Values estimated by a neural network

* Ir₂Si(010) on monoclinic HfO₂(111): ML-r2SCAN+rVV10 shortest distance across 1.7 Å
* Pna21 CdP2(100) on Cmcm Gd3NbO7(010): ML-r2SCAN+rVV10 shortest distance across 2.1 Å
* LaRu₂(100) on KBr(110): ML-r2SCAN+rVV10 shortest distance across 2.8 Å
* FeF₂(101) on MgTe₂(100): ML-r2SCAN+rVV10 shortest distance across 2.1 Å